Rough figures, taken from calculations and perturbed at random

compound & symmetry & system & theory & remark & result \\
\hline
zinc-blende GaSb & F-43m & vacancy of Ga next to interstitial H & approximate HSE06 & - & binding energy E_b (> 0 is attractive) for E_F at midgap 1.46 eV \\
2H-WSe2 & - & nearest-neighbor Cl(Se)–Cl(Se) pair & approximate HSE06 & - & binding energy E_b (> 0 is attractive) for E_F at the CBM 0.85 eV \\
Si & - & nearest-neighbor C(Si)–S(Si) pair & approximate HSE06 & - & binding energy E_b (> 0 is attractive) for neutral defects 1.1 eV \\
Ge & - & nearest-neighbor C(Ge)–N(Ge) pair & approximate HSE06 & - & binding energy E_b (> 0 is attractive) for C(Ge)[0] + N(Ge)[−1] + 2 e⁻ → (C(Ge)-N(Ge))[−3] 0.88 eV \\
wurtzite BeO & P63mc & Li on Be's site next to a vacancy of Be & approximate HSE06 & Li_Be–v_Be can rearrange into a lower defect & binding energy E_b (> 0 is attractive) for neutral defects 0.99 eV \\
quartz (SiO2) & P3221 & nearest-neighbor O(i)–O(i) pair & approximate HSE06 & - & binding energy E_b (> 0 is attractive) for E_F at the VBM 0.67 eV \\
beta-Ga2O3 & C2/m & nearest-neighbor Al(Ga)–Va(Ga) pair & approximate HSE06 & Al_Ga–v_Ga can rearrange into a lower defect; v_Ga can rearrange into a lower defect & binding energy E_b (> 0 is attractive) for Al(Ga)[0] + Va(Ga)[0] → (Al(Ga)-Va(Ga))[0] 0.06 eV \\
rhombohedral LaAlO3 & R-3c & nearest-neighbor Va(La)–Va(O) pair & approximate HSE06 & - & binding energy E_b (> 0 is attractive) for Va(La)[−1] + Va(O)[+2] → (Va(La)-Va(O))[+1] 0.82 eV \\
Ga1 In1 O4 Zn1 & P2/m & nearest-neighbor O(i)–O(i) pair, ordered alloy & approximate HSE06 & - & binding energy E_b (> 0 is attractive) for O(i)[+1] + O(i)[+1] → (O(i)-O(i))[+2] 0.34 eV \\
alpha-Al2O3 & R-3c & nearest-neighbor C(Al)–C(O) pair & approximate HSE06 & a level of C_Al–C_O may be missing & binding energy E_b (> 0 is attractive) for C(Al)[−1] + C(O)[−2] → (C(Al)-C(O))[−3] 4.28 eV \\
HfZrO4 & Pc & Mg on Hf's site next to W on Hf's site, an ordered alloy & approximate HSE06 & - & binding energy E_b (> 0 is attractive) for Mg(Hf)[−2] + W(Hf)[0] → (Mg(Hf)-W(Hf))[−2] -0.09 eV \\
tetragonal SrTiO3 & - & nearest-neighbor Na(Sr)–Na(Sr) pair & approximate HSE06 & sensitive to the host's soft mode; the perfect host can distort, which the reference lacks; the host may rearrange around Na_Sr–Na_Sr(0) & binding energy E_b (> 0 is attractive) for Na(Sr)[−1] + Na(Sr)[−1] + 2 h⁺ → (Na(Sr)-Na(Sr))[0] 0.6 eV \\
Hf1 O4 Si1 & I41/amd & nearest-neighbor P(Si)–Si(Hf) pair & approximate HSE06 & P_Si–Si_Hf(-4) may not be converged; the host may rearrange around P_Si–Si_Hf(-4) & binding energy E_b (> 0 is attractive) for P(Si)[−2] + Si(Hf)[−2] → (P(Si)-Si(Hf))[−4] 1.73 eV \\
Al1 N1 & - & nearest-neighbor Y(Al)–H(i) pair & approximate HSE06 & - & binding energy E_b (> 0 is attractive) for neutral defects 0.08 eV \\
cubic BAs & - & nearest-neighbor Si(As)–Si(B) pair & approximate HSE06 & - & binding energy E_b (> 0 is attractive) for E_F at midgap 0.87 eV \\
o-HfO2 & Pca21 & nearest-neighbor La(Hf)–Zr(Hf) pair & approximate HSE06 & - & binding energy E_b (> 0 is attractive) for neutral defects -0.29 eV \\
In1 P1 & - & nearest-neighbor N(P)–P(In) pair & approximate HSE06 & - & binding energy E_b (> 0 is attractive) for neutral defects 0.73 eV \\
β-Si3N4 & - & nearest-neighbor Al(Si)–Al(Si) pair & approximate HSE06 & - & binding energy E_b (> 0 is attractive) for Al(Si)[0] + Al(Si)[0] → (Al(Si)-Al(Si))[0] 0.06 eV \\
N2 O1 Si2 & Cmc21 & nearest-neighbor N(O)–N(O) pair & approximate HSE06 & - & binding energy E_b (> 0 is attractive) for N(O)[−1] + N(O)[−1] → (N(O)-N(O))[−2] -0.34 eV \\
Ga1 N1 & - & nearest-neighbor Be(Ga)–Va(N) pair & approximate HSE06 & - & binding energy E_b (> 0 is attractive) for Be(Ga)[−1] + Va(N)[+3] → (Be(Ga)-Va(N))[+2] 2.31 eV \\
3C-SiC & - & nearest-neighbor Al(Si)–N(C) pair & approximate HSE06 & - & binding energy E_b (> 0 is attractive) for E_F at the CBM 0.76 eV \\
monoclinic ZrO2 & P21/c & nearest-neighbor Ga(Zr)–Ge(Zr) pair & approximate HSE06 & the host may rearrange around Ga_Zr–Ge_Zr(+1) & binding energy E_b (> 0 is attractive) for Ga(Zr)[0] + Ge(Zr)[+1] → (Ga(Zr)-Ge(Zr))[+1] 0.56 eV \\
Ga1 P1 & - & nearest-neighbor Cd(Ga)–Te(P) pair & approximate HSE06 & - & binding energy E_b (> 0 is attractive) for Cd(Ga)[−1] + Te(P)[+1] → (Cd(Ga)-Te(P))[0] 0.41 eV \\
O4 Si1 Zr1 & I41/amd & nearest-neighbor F(O)–H(i) pair & approximate HSE06 & the host may rearrange around F_O(-1) & binding energy E_b (> 0 is attractive) for F(O)[−1] + H(i)[−1] → (F(O)-H(i))[−2] 0.61 eV \\
CuAu-type In0.5Ga0.5As & - & nearest-neighbor Be(Ga)–Te(As) pair, ordered alloy & approximate HSE06 & - & binding energy E_b (> 0 is attractive) for Be(Ga)[−1] + Te(As)[+1] → (Be(Ga)-Te(As))[0] 0.31 eV \\
2H-WS2 & - & nearest-neighbor N(S)–O(S) pair & approximate HSE06 & N_S–O_S(0) has its parts in two layers & binding energy E_b (> 0 is attractive) for neutral defects -0.59 eV \\
Mg1 O1 & - & nearest-neighbor F(O)–Ti(Mg) pair & approximate HSE06 & - & binding energy E_b (> 0 is attractive) for E_F at the VBM -1.26 eV \\
alpha-SnO & P4/nmm & In on Sn's site next to In on Sn's site & approximate HSE06 & - & binding energy E_b (> 0 is attractive) for In(Sn)[−1] + In(Sn)[−1] + 2 h⁺ → (In(Sn)-In(Sn))[0] 0.74 eV \\
zinc-blende SiGe & F-43m & B on Ge's site next to interstitial H, an ordered alloy & approximate HSE06 & - & binding energy E_b (> 0 is attractive) for E_F at the CBM -0.61 eV \\
C & Fd-3m & nearest-neighbor Ge(C)–H(i) pair & approximate HSE06 & - & binding energy E_b (> 0 is attractive) for E_F at the VBM 0.17 eV \\
As1 Ga1 & - & nearest-neighbor As(Ga)–Va(Ga) pair & approximate HSE06 & As_Ga–v_Ga can rearrange into a lower defect; v_Ga can rearrange into a lower defect & binding energy E_b (> 0 is attractive) for As(Ga)[+2] + Va(Ga)[−2] → (As(Ga)-Va(Ga))[0] 2.12 eV \\
zinc-blende ZnS & F-43m & interstitial H next to interstitial H & approximate HSE06 & - & binding energy E_b (> 0 is attractive) for H(i)[+1] + H(i)[+1] → (H(i)-H(i))[+2] -0.43 eV \\